Machine-learning estimates, not calculations

At the ML-predicted r2SCAN+rVV10 level, P-62m CaAgAs(10-10) on top of R-3m Cs2O(0001) shows a work per unit area to separate the interface into two free surfaces of 0.5 J m-2.

According to ML-predicted r2SCAN+rVV10, I4/mcm Zr2Si(101) on top of I4/mmm Pa(110) has a work per unit area to separate the interface into two free surfaces of 3.3 J m-2.

According to ML-predicted r2SCAN+rVV10, Immm Na2PtO2(001) on P42/nmc HfO2(100) has a work per unit area to separate the interface into two free surfaces of 1.1 J m-2.

According to ML-predicted r2SCAN+rVV10, Fm-3m Pb(100) on top of Pnma BaBr2(100) (remark: this method failed a lab check: work of separation) has a work per unit area to separate the interface into two free surfaces of 0.3 J m-2.

At the ML-predicted r2SCAN+rVV10 level, Au(111) on MgB-ended MgB2(10−14) (aluminium diboride structure) (remark: this method has passed no lab check, and failed one on pairs that react) shows a reversible work per unit area to separate the interface into two free surfaces of 2.4 J m-2.

According to ML-predicted r2SCAN+rVV10, Rh(111) on TaB(101) (CrB structure) (remark: this method has passed no lab check, and failed one on pairs that react) has a reversible work per unit area to separate the interface into two free surfaces of 4.7 J m-2.

According to ML-predicted r2SCAN+rVV10, TiB(101) with a Cu3Au(111) overlayer (remark: this method has passed no lab check, and failed one on pairs that react) has a reversible work per unit area to separate the interface into two free surfaces of 3 J m-2.

According to ML-predicted r2SCAN+rVV10, P6/mmm YSi2(10-11) on top of P-3m1 PtS2(0001) (remark: this method failed a lab check: work of separation) has a work per unit area to separate the interface into two free surfaces of 0.6 J m-2.

At the ML-predicted r2SCAN+rVV10 level, I4/mcm Zr2Ni(110) on top of Fd-3m ZrMo2(111) shows a work per unit area to separate the interface into two free surfaces of 5.4 J m-2.

At the ML-predicted r2SCAN+rVV10 level, P6_3/mmc AlTi4N3(0001) on top of R-3c RhF3(01-12) (remark: this method failed a lab check: work of separation) shows a work per unit area to separate the interface into two free surfaces of 5 J m-2.

At the ML-predicted r2SCAN+rVV10 level, Fm-3m Th(100) on top of Fm-3m SrF2(111) (remark: this method failed a lab check: work of separation) shows a work per unit area to separate the interface into two free surfaces of 0.7 J m-2.

According to ML-predicted r2SCAN+rVV10, Pm-3m HfRu(110) on Im-3m Cr(110) has a work per unit area to separate the interface into two free surfaces of 4 J m-2.

At the ML-predicted r2SCAN+rVV10 level, R-3m RbHoS2(0001) on top of R-3m MgAl2Se4(0001) shows a work per unit area to separate the interface into two free surfaces of 0.2 J m-2.

According to ML-predicted r2SCAN+rVV10, Pm-3m PrMg(110) on top of Pnnm InS(010) (remark: this method failed a lab check: work of separation) has a work per unit area to separate the interface into two free surfaces of 2.3 J m-2.

According to ML-predicted r2SCAN+rVV10, I4/mcm Fe2B(001) on top of I4/mcm Ba3SiO5(001) (remark: this method failed a lab check: work of separation) has a work per unit area to separate the interface into two free surfaces of 1.4 J m-2.

At the ML-predicted r2SCAN+rVV10 level, Pnnm CrB4(100) on top of R-3m HgIn(11-20) shows a work per unit area to separate the interface into two free surfaces of 2.4 J m-2.

According to ML-predicted r2SCAN+rVV10, R32 Ni3S2(10-11) on top of I4/mcm CuAl2(110) has a work per unit area to separate the interface into two free surfaces of 1.8 J m-2.

At the ML-predicted r2SCAN+rVV10 level, P4_132 Ta3Al2C(110) on top of P6_3/mmc RhTe(10-10) shows a work per unit area to separate the interface into two free surfaces of 3.1 J m-2.

At the ML-predicted r2SCAN+rVV10 level, P2_1/m MoTe2(001) on top of Im-3m Cr(100) shows a work per unit area to separate the interface into two free surfaces of 1.4 J m-2.

At the ML-predicted r2SCAN+rVV10 level, I4/mmm MoSi2(001) on top of Fd-3m Y2Ti2O7(100) (remark: this method failed a lab check: work of separation) shows a work per unit area to separate the interface into two free surfaces of 1.6 J m-2.

At the ML-predicted r2SCAN+rVV10 level, P6_3/mmc Pt2B(0001) on top of Cmcm ZrSi(001) shows a work per unit area to separate the interface into two free surfaces of 3.7 J m-2.

At the ML-predicted r2SCAN+rVV10 level, Fm-3m Cu(100) on top of I-42d CuPN2(110) (remark: this method failed a lab check: work of separation) shows a work per unit area to separate the interface into two free surfaces of 2.1 J m-2.

At the ML-predicted r2SCAN+rVV10 level, Pm-3n V3Sn(100) on I-4 Zr3Te(100) shows a work per unit area to separate the interface into two free surfaces of 3.3 J m-2.

At the ML-predicted r2SCAN+rVV10 level, Fm-3m Cu(111) on top of P4_2/mnm MnF2(101) (remark: this method failed a lab check: work of separation) shows a work per unit area to separate the interface into two free surfaces of 0.7 J m-2.

According to ML-predicted r2SCAN+rVV10, P63/mmc Dy(0001) on P63/mmc Re(0001) has a work per unit area to separate the interface into two free surfaces of 4 J m-2.

At the ML-predicted r2SCAN+rVV10 level, P4_2/mnm TiO2(100) on top of F-43m GaAs(100) shows a work per unit area to separate the interface into two free surfaces of 0.5 J m-2.

At the ML-predicted r2SCAN+rVV10 level, P6_3/mmc Ti3Al(10-10) on top of Pm-3m ScRh3(111) shows a work per unit area to separate the interface into two free surfaces of 5.1 J m-2.

At the ML-predicted r2SCAN+rVV10 level, P4_132 Nb3Al2C(100) on top of P2_13 CoSi(100) shows a work per unit area to separate the interface into two free surfaces of 3.6 J m-2.

According to ML-predicted r2SCAN+rVV10, P3_112 V6C5(0001) on top of R-3c Ga2O3(0001) (remark: this method failed a lab check: work of separation) has a work per unit area to separate the interface into two free surfaces of 1.7 J m-2.

According to ML-predicted r2SCAN+rVV10, R3m RbIO3(11-20) on top of Ama2 Sr2GeSe4(100) has a work per unit area to separate the interface into two free surfaces of 0.6 J m-2.

At the ML-predicted r2SCAN+rVV10 level, Cmcm NbB(111) on P63/mmc Zr(0001) shows a work per unit area to separate the interface into two free surfaces of 4.5 J m-2.

At the ML-predicted r2SCAN+rVV10 level, Pm-3m ScAl3(110) on top of I4/mcm Cr5B3(001) shows a work per unit area to separate the interface into two free surfaces of 4.1 J m-2.